At the ML-r2SCAN meta-GGA level, Zr3GaC2 (P63/mmc) shows a predicted bandgap of 0.00 eV.
According to ML-r2SCAN meta-GGA, Co4GeC (No. 15) has a predicted bandgap of 0.00 eV.